Rough figures, taken from calculations and perturbed at random

Task: estimate the approximate HSE06 result for Cd on Ga's site next to a vacancy of N in wurtzite GaN (space group P63mc).
Answer: reaction energy gain for Cd_Ga(-1) + v_N(+1) → Cd_Ga–v_N(0) 2.05 eV

Q: What does approximate HSE06 give for the nearest-neighbour pair of substitutional C on the O site and the Cu interstitial in monoclinic HfO2 (space group P21/c) (remark: the host may rearrange around C_O–Cu_i(+4); a level of C_O–Cu_i may be missing)?
A: The ε(+4/0) − E_V is 2.03 eV.

Q: What does approximate HSE06 give for Mg substituting for Si paired with a vacancy on the C site in 4H-SiC?
A: The pair binding energy (Mg_Si(-2) + v_C(+2) → Mg_Si–v_C(0)) is 3.57 eV.

Q: What does approximate HSE06 give for the Fe_Ga-N_O pair in β-Ga2O3?
A: The energy gain upon Fe_Ga(0) + N_O(+1) → Fe_Ga–N_O(+1) is -0.14 eV.